monoclinic LaNbO₄ (110)/cubic CdTe (110) / ML-r²SCAN+rVV10 with HSE06 band edges / hole barrier from LaNbO₄ into CdTe: -1.73 eV
β-Al₁.₂₅In₀.₅Ga₀.₂₅O₃/β-Al₁.₅In₀.₂₅Ga₀.₂₅O₃ heterojunction grown on β-Al₀.₇₅Ga₁.₂₅O₃(001) / an ML model of a dielectric-dependent hybrid with spin–orbit coupling (remark: this method failed a lab check) / electron barrier from β-Al₁.₂₅In₀.₅Ga₀.₂₅O₃ into β-Al₁.₅In₀.₂₅Ga₀.₂₅O₃: 0.50 eV
trigonal NiSnTeO₆ (P3̄1c), Te–Sn exchange defect, charge: 0 / ML-r²SCAN+U / defect formation energy E_form of a closely spaced antisite pair: 1.12 eV
BL RhTe / ML-r²SCAN+rVV10 (remark: this method failed a lab check) / interlayer separation energy: 0.690 J/m²